Surrogate-model predictions

ML-predicted r2SCAN+rVV10 gives P-3m1 ZrTe2(0001) on P63/m Si3N4(0001) (remark: this method failed a lab check: work of separation) an ideal work of separation (W_sep) of 0.48 J m-2.
ML-predicted r2SCAN+rVV10 gives Fm-3m Ir(111) on Pm-3m LuPd(100) an ideal work of separation (W_sep) of 5.02 J m-2.
ML-predicted r2SCAN+rVV10 gives tetragonal Bi₂O₂Se(103) on top of cubic ZnGa₂O₄(110) an ideal work of separation (W_sep) of 1.18 J m-2.
ML-predicted r2SCAN+rVV10 predicts that hexagonal NbSe₂(0001) on top of cubic CdS(110) (remark: this method failed a lab check: work of separation) has an ideal work of separation (W_sep) of 0.3 J m-2.
ML-predicted r2SCAN+rVV10 predicts that α-Ti₃SiC₂(101̄2) on top of hexagonal Hf(101̄1) has an ideal work of separation (W_sep) of 4.09 J m-2.
ML-predicted r2SCAN+rVV10 gives Pnma SrSnO3(101) on P4/nmm LaSF(101) an ideal work of separation (W_sep) of 1.47 J m-2.
ML-predicted r2SCAN+rVV10 gives Fm-3m Au(100) on P6/mmm BaAg5(10-10) an ideal work of separation (W_sep) of 2.2 J m-2.
ML-predicted r2SCAN+rVV10 gives monoclinic Ga₂Se₃(010) on top of monoclinic Zn₃Mo₂O₉(001) an ideal work of separation (W_sep) of 0.46 J m-2.